At the ML-r²SCAN level, Cu3RhPt2 intermetallic (P4/mmm) shows a reflectance (450 nm) of 61.6 %.
At the ML-r²SCAN level, Hf4AuInC2 (hafnium gold indium carbide) (Cm) shows a reflectance (450 nm) of 41.9 %.
At the ML-r²SCAN level, Ir6Pd5Ga intermetallic (Cmmm) shows a reflectance (450 nm) of 69.6 %.
At the ML-r²SCAN level, In2ZnCu intermetallic (P4/mmm) shows a reflectance (450 nm) of 84.7 %.
At the ML-r²SCAN level, IrY intermetallic (Pm-3m) shows a reflectance (450 nm) of 33.0 %.
At the ML-r²SCAN level, Ca10Al10Ga15Ge3As2 (C2/m) shows a reflectance (450 nm) of 59.7 %.
According to ML-r²SCAN, YNi2Sn intermetallic (Fm-3m) has a reflectance (450 nm) of 35.8 %.
According to ML-r²SCAN, Ca4Ru3Si (calcium ruthenium silicide) (Pmm2) has a reflectance (450 nm) of 47.1 %.
According to ML-r²SCAN, HfIr4Zn2Ge (hafnium iridium zinc germanide) (P4/mmm) has a reflectance (450 nm) of 48.5 %.
According to ML-r²SCAN, LaAg2In3 intermetallic (P6/mmm) has a reflectance (450 nm) of 57.6 %.
According to ML-r²SCAN, Hf6Zn7Cu4Pt4 intermetallic (P-62m) has a reflectance (450 nm) of 53.1 %.
According to ML-r²SCAN, Ac2Cu4Si3Pd9 (P-3m1) has a reflectance (450 nm) of 48.2 %.
At the ML-r²SCAN level, La6CrRu intermetallic (I4/mmm) shows a reflectance (450 nm) of 58.9 %.
According to ML-r²SCAN, YbPdIn4 intermetallic (Cmcm) has a reflectance (450 nm) of 66.0 %.
At the ML-r²SCAN level, YAu2Si3 (P6/mmm) shows a reflectance (450 nm) of 52.2 %.
According to ML-r²SCAN, Al2CoAg8Ir14Rh7 (C2221) has a reflectance (450 nm) of 65.7 %.
According to ML-r²SCAN, YAgGe (yttrium silver germanide) (Pnma) has a reflectance (450 nm) of 49.9 %.
According to ML-r2SCAN+rVV10, LaYCu2Bi4 (P4mm) has a reflectance (450 nm) of 54.6 %.
At the ML-r²SCAN level, ZrSc3Ti13N11 (zirconium scandium titanium nitride) (Pmn21) shows a reflectance (450 nm) of 44.7 %.
At the ML-r²SCAN level, Ba2MgAg3Ga4 (P-4m2) shows a reflectance (450 nm) of 48.6 %.
According to ML-r²SCAN, WIn3 intermetallic (Pm-3n) has a reflectance (450 nm) of 47.7 %.
According to ML-r²SCAN, MgPt7Ge2 (magnesium platinum germanide) (I4/mmm) has a reflectance (450 nm) of 58.4 %.
At the ML-r²SCAN level, La6CoNiSc2 intermetallic (I4/mmm) shows a reflectance (450 nm) of 56.1 %.
According to ML-r²SCAN, NbVTe6 (P4/mmm) has a reflectance (450 nm) of 49.2 %.